Surrogate-model predictions

Within ML-DFT-r2SCAN, Ru migration by the vacancy mechanism in SiC (P63mc) (4H, on C's site, paired with a vacancy of C, charge 0) is found to have a migration barrier of 4.53 eV.
Within ML-estimated DFT-HSE06, a complex of substitutional calcium on the beryllium site and substitutional cadmium on the beryllium site in wurtzite beryllia (P6<sub>3</sub>mc, no. 186) is found to have a binding energy (positive if they attract) (Ca_Be(0) + Cd_Be(-2) → Ca_Be–Cd_Be(-2)) of 0.65 eV.
Diffusion of interstitial iron in rutile stannic oxide (q=+1) was studied in ML-DFT-r2SCAN, where its migration barrier equals 0.31 eV.
A complex of a hafnium vacancy and nickel in an interstitial position in baddeleyite-type hafnium dioxide was studied in ML-DFT-HSE06 (remark: shallow levels aren't counted), where its transition level above valence band (-1/-2) equals 1.97 eV.
A complex of substitutional bromine on the oxygen site and substitutional zinc on the aluminum site in θ-aluminium oxide was studied in surrogate DFT-HSE06 (remark: shallow levels aren't counted), where its transition level above valence band (+3/+2) equals 0.07 eV.
Within surrogate DFT-r2SCAN, As migration by the interstitial mechanism in GaP (F-43m) (zinc-blende, charge 0) is found to have a migration barrier of 0.59 eV.
Within surrogate DFT-HSE06, Cl on As's site next to Ni on Al's site in zinc-blende AlAs (F-43m) is found to have a binding energy (positive if they attract) (Fermi level at mid-gap) of 1.31 eV.
A complex of substitutional arsenic on the zirconium site and substitutional tantalum on the zirconium site in m-zirconium oxide was studied in surrogate DFT-HSE06 (remark: shallow levels aren't counted), where its transition level above valence band (-2/-3) equals 5.06 eV.
Within ML-DFT-HSE06, a complex of a gallium vacancy and vanadium in an interstitial position in gallium(III) nitride (remark: shallow levels aren't counted) is found to have a transition level above valence band (0/-1) of 2.46 eV.
Within ML-DFT-HSE06, a complex of substitutional zirconium on the gallium site and an antimony vacancy in gallium antimonide (remark: shallow levels aren't counted) is found to have a transition level above valence band (0/-1) of 0.56 eV.
A complex of substitutional lanthanum on the gallium site and a gallium vacancy in monoclinic gallia was studied in estimated DFT-HSE06, where its binding energy (positive if they attract) (La_Ga(0) + v_Ga(-2) → La_Ga–v_Ga(-2)) equals 0.81 eV.
Interstitial N next to interstitial N in wurtzite ZnO (P63mc) was studied in ML-DFT-HSE06 (remark: shallow levels aren't counted), where its transition level above valence band (+2/+1) equals 0.86 eV.
Within ML-DFT-HSE06, a complex of a substitutional beryllium dopant and a substitutional indium dopant in silicon is found to have a binding energy (positive if they attract) (Be_Si(-2) + In_Si(0) + h⁺ → Be_Si–In_Si(-1)) of 1.01 eV.
Si on Zn's site next to a vacancy of Ga in InGaZnO4 (P2/m) (an ordered alloy) was studied in ML-DFT-HSE06 (remark: shallow levels aren't counted), where its transition level above valence band (+2/0) equals 1.04 eV.
Within surrogate DFT-HSE06, a complex of substitutional scandium on the silicon site and nickel in an interstitial position in tetragonal zirconium orthosilicate (I4<sub>1</sub>/amd, no. 141) (remark: shallow levels aren't counted) is found to have a transition level above valence band (+3/+2) of 0.08 eV.
Within ML-estimated DFT-HSE06, a complex of substitutional copper on the boron site and hydrogen in an interstitial position in hexagonal boron nitride is found to have a binding energy (positive if they attract) (Cu_B(-2) + H_i(+1) → Cu_B–H_i(-1)) of 4.26 eV.